## Ni2Si(P2O7)2 (C2/c)
ML-r²SCAN+U and HSE06 results
low-frequency dielectric constant: 5.7

## CdZn4Se5 (I-4)
ML-r²SCAN results
low-frequency dielectric constant: 10

## Ca6AsP2I3 (C2/m)
ML-r²SCAN and r²SCAN+rVV10 results
low-frequency dielectric constant: 12

## Na15Ag5W6O28 (P63mc)
ML-r²SCAN results
low-frequency dielectric constant: 7

## SrHf4(AsO4)6 (R-3)
ML-r²SCAN results
low-frequency dielectric constant: 11

## Tl2InTaS5 (I4/mmm)
ML-r²SCAN+rVV10 results
low-frequency dielectric constant: 52

## BaCa2Tl2B4Te12 (P-1)
ML-r²SCAN results
low-frequency dielectric constant: 19

## SiAs2S5 (P21/c)
ML-r²SCAN results
low-frequency dielectric constant: 7

## Ga2Al10O17 (R3m)
ML-r²SCAN+U results
low-frequency dielectric constant: 11

## Ba4Ta6O19 (R-3m)
ML-r²SCAN results
low-frequency dielectric constant: 64

## HgZn3Se4 (I-42m)
ML-r²SCAN results
low-frequency dielectric constant: 12

## GeVO4 (Cmmm)
ML-r²SCAN+U and HSE06 results
low-frequency dielectric constant: 39